formula	symmetry	theory	result
hexagonal Ir<sub>3</sub>LaGe<sub>2</sub>	P6<sub>3</sub>/mmc, No. 194	ML-DFT (r2SCAN)	speed of sound (longitudinal) 4.5 km s⁻¹
orthorhombic Ag<sub>2</sub>InCaSrSb<sub>3</sub>	I222, No. 23	ML-r2SCAN+rVV10	universal elastic anisotropy index 0.8